Task: estimate the ML model of a learned potential result for amorphous Si24.6Al8.5Mg2.5O64.4.
Answer: mass density (ρ) 2.3 g/cm^3

Q: What does ML-DFT (r2SCAN) give for CoY glass (atomic ratio Co:Y = 94:6) (remark: a learned potential made the glass)?
A: The mass density (ρ) is 8.4 g/cm^3.

Q: What does ML-DFT (r2SCAN) give for titanium bismuth telluride (Ti2BiTe) in R-3m, No. 166?
A: The E_form is -0.4 eV per atom.

Q: What does ML-DFT (r2SCAN) give for amorphous Si28.6Hf4Sr1O66.3 (remark: a learned potential made the glass)?
A: The DC dielectric constant is 5.0.

Q: What does ML-r2SCAN+rVV10 give for a neutral Se vacancy in Y2NiSnSe6 in P21/m (Se-rich)?
A: The formation enthalpy is 1.2 eV.

Q: What does ML-r2SCAN+rVV10 give for amorphous AsSe (atomic ratio As:Se = 47:53) (remark: a learned potential made the glass)?
A: The mass density (ρ) is 4.4 g/cm^3.

Q: What does ML-DFT (r2SCAN) give for a Ti3Rh5 contact to Si (111), with F segregation?
A: The interface energy E_int is -1.0 J m-2.

Task: estimate the ML-r2SCAN+rVV10 result for a neutral Ba vacancy in Cs2BaTiSe5 in P21 (Ba-rich).
Answer: formation enthalpy 6.2 eV

Q: What does an ML model of a dielectric-dependent hybrid with spin–orbit coupling give for a PbSnO3/PbZrO3 heterostructure, strained to CaHf0.25Sn0.75O3 (001) (remark: this method failed a lab check)?
A: The conduction-band offset (second layer minus the first layer) is 0.5 eV.

Q: What does ML-r2SCAN+rVV10 give for Li3TaSe4 in I-42m?
A: The compression modulus is 24 GPa.

Task: estimate the ML-r2SCAN with HSE06's shift result for amorphous Sn30.2In3.7O66 (remark: a learned potential made the glass; this method failed a lab check).
Answer: predicted Tauc gap energy ET 2.1 eV

Q: What does ML-r2SCAN+rVV10 give for the (100) facet of calcium indium gallium selenide (CaInGaSe4) in I-4, No. 82 (from the bulk band edges)?
A: The ionisation energy is 6.7 eV.

Task: estimate the ML-r2SCAN with HSE06 band edges result for substitutional gallium on the aluminum site (Ga_Al) in Al3 Os2 Ru3 Sb8 Sc3 in P-3, No. 147 (in the growth environment that most promotes this defect) (remark: further charges may be stable).
Answer: formation energy (EF = Eg/2) 0.0 eV

Q: What does ML-DFT (r2SCAN) give for amorphous Ti74Bi17Si9 oxide (remark: a learned potential made the glass)?
A: The DC dielectric constant is 27.

Q: What does ML-HSE06 with spin–orbit coupling give for Zn0.3125Cd0.6875Se/Hg0.1875Cd0.5Mg0.3125Se on Zn0.125Cd0.875Se(001) (remark: this method failed a lab check)?
A: The valence-band offset (first layer minus the second layer) is 0.1 eV.

Q: What does ML-DFT (r2SCAN) give for lanthanum yttrium tantalum oxide (LaYTa2O8) in P21/c, No. 14?
A: The conduction-band effective mass is 3 mₑ.

Task: estimate the ML-DFT (r2SCAN) result for La1 Sb3 Se6 (0001) in P6322, No. 182.
Answer: surface formation energy 0.1 J m-2

Task: estimate the ML-r2SCAN+rVV10 with HSE06 band edges result for Pbcm TlF(100) on P4mm PbTiO3(100).
Answer: valence-band offset (film minus the substrate) -0.5 eV

Task: estimate the ML-DFT (r2SCAN) result for titanium lead carbide (Ti3PbC2) in P63/mmc, No. 194.
Answer: modulus of elasticity in shear 105 GPa

Task: estimate the ML-r2SCAN+U result for La2AlCrO6 in I-4.
Answer: effective mass (holes) 5 mₑ

Task: estimate the ML-r2SCAN+rVV10 with HSE06 band edges result for a film of ZnSe2 (100) on Na2PtO2 (010).
Answer: valence-band offset (film minus the substrate) 0.1 eV

Task: estimate the ML-r2SCAN with HSE06 band edges result for an interstitial hydrogen atom (H_i) in In2 O6 Te1 in P321, No. 150 (in the growth environment that most promotes this defect) (remark: further charges may be stable).
Answer: formation energy (EF = Eg/2) -0.6 eV

Task: estimate the ML model of the study of adsorption in HSE06 (starting from r2SCAN's structures) result for the (11-20) facet of nickel calcium germanide (Ni6Ca7Ge7) in R3m, No. 160.
Answer: HSE06 adsorption energy of N -0.6 eV

Task: estimate the ML-r2SCAN+rVV10 with HSE06 band edges result for the PtTe–1L-PtSe2 interface (remark: this method failed a lab check).
Answer: n-type Schottky barrier 0.8 eV